| crystal | space group | theory | shear modulus [GPa] |
|---|---|---|---|
| tetragonal Sr4In2FeCuAg2 | #123 | ML-DFT-r2SCAN | 18 |